crystal, space group, system, theory, result
orthorhombic neodymium gallate, -, -, ML-r2SCAN meta-GGA, electron polaron binding energy E_p 118 meV
scandium cobalt tin oxide ScCo7Sn3O18, "C2, No. 5", -, ML-r2SCAN+U, energy distance to the next-lowest conduction band with the same spin orientation 0.04 eV
calcium aluminum iridium phosphide Ca2AlIr3P4, "P-4m2, No. 115", -, ML-r2SCAN meta-GGA, fraction of daylight transmitted by a 10-nm-thick film 44.8 %
In4GeNi2Pt, "R-3m, No. 166", -, ML-r2SCAN meta-GGA, maximum spin moment within an atomic sphere 0.44 μB
rhombohedral GeSb2Te4(0001) grown on hexagonal GaN(10-10), -, -, ML-r2SCAN+rVV10 with HSE06 band edges, band offset CBM(GeSb2Te4) − CBM(GaN) -1.61 eV
cobalt hafnium oxide Co2Hf2O7, "P1, No. 1", -, ML-r2SCAN and HSE06, highest electromechanical coupling k² in the thickness-shear mode 3.9 %
body-centered tetragonal In(101) deposited on cubic C(100), -, -, ML-r2SCAN+rVV10, shortest film–substrate distance 2.24 Å
Ca3AsP, "C2/c, No. 15", -, ML-r2SCAN+rVV10, largest gap in the vibrational density of states (VDOS) 0 1/cm
intermetallic Sc2CoAl8, "P4/mmm, No. 123", -, ML-r2SCAN meta-GGA, mean sound speed 5.42 km s⁻¹
lanthanum copper magnesium germanide La2Cu4MgGe3, "P-4m2, No. 115", -, ML-r2SCAN meta-GGA, largest principal value of ω_p 4.19 eV
BiYO3, Pnma, -, ML-r2SCAN meta-GGA, lattice vibrational free energy at 100 K 46.6 meV per atom
CaLa6YPaIn5Ir, P4/nmm, -, ML-r2SCAN meta-GGA, reflectance (λ = 650 nm) 57.3 %
hafnium oxide Hf2O, "P312, No. 149", -, ML-r2SCAN meta-GGA, cohesive energy 7.16 eV per atom
La3Sc3CrS6O6, R-3, -, ML-r2SCAN meta-GGA, electron polaron binding energy E_p 130 meV
B13H10I2N2PtO, P-1, -, ML-r2SCAN+rVV10, estimated minimum direct band gap with spin-orbit coupling 1.41 eV
Ca4GaO(SmO3)3, Cm, -, ML-r2SCAN meta-GGA, largest shear piezoelectric strain coefficient 9.8 pC/N
CuMo2SbO8, C2/c, -, ML-r2SCAN meta-GGA, max. polar LO freq. 880 1/cm
C8H11N7O5, "P-1, No. 2", -, ML-r2SCAN shifted to the HSE06 gap, photon energy at which the direct absorption coefficient reaches 10 μm⁻¹ 4.22 eV
francium silver iridium chloride Fr2AgIrCl6, "Fm-3m, No. 225", -, ML-r2SCAN+rVV10 shifted to the HSE06 gap, estimated absorption edge offset above E_g 0.872 eV
Ba2PrSbO6, R-3, at 300 K, ML-r2SCAN meta-GGA, anharmonic phonon line width in % of frequency (heat-capacity-weighted average) 5.09
LiMo3O(PO4)3, "P2_1/m, No. 11", "(100) surface, from the bulk band edges", ML-r2SCAN+U, E_vac − E_CBM 3.80 eV
cesium barium uranium oxide Cs4BaU3O12, "Im-3m, No. 229", -, ML-r2SCAN meta-GGA, E_CB2 − E_CB1 0.02 eV
dysprosium nickel germanide DyNiGe3, "Cmmm, No. 65", -, ML-r2SCAN meta-GGA, mass density 8.26 g cm⁻³
intermetallic SrPd3Al2, "P6/mmm, No. 191", -, ML-r2SCAN meta-GGA, absorptive part ε_2 of the complex permittivity for 633 nm light 11.6